At the ML-r2SCAN level, Co–B–P amorphous alloy (77 at.% Co, 18 at.% B and 5 at.% P) (remark: a learned potential made the glass; the modulus is about 15% above a fully relaxed glass's) shows an elastic modulus (E) of 176 GPa. At the ML-r2SCAN+rVV10 level, amorphous Bi–La–Ti–O (29.7 at.% Bi, 5.1 at.% La, 4.3 at.% Ti and 60.9 at.% O) (remark: a learned potential made the glass) shows an elastic modulus (E) of 47.7 GPa. At the ML-r2SCAN+rVV10 level, amorphous InGeTe (atomic ratio In:Ge:Te = 7:36:57) (remark: a learned potential made the glass) shows an elastic modulus (E) of 26.6 GPa. According to ML-r2SCAN+rVV10, amorphous SiTeSe (atomic ratio Si:Te:Se = 14:14:72) (remark: a learned potential made the glass) has an elastic modulus (E) of 13.1 GPa.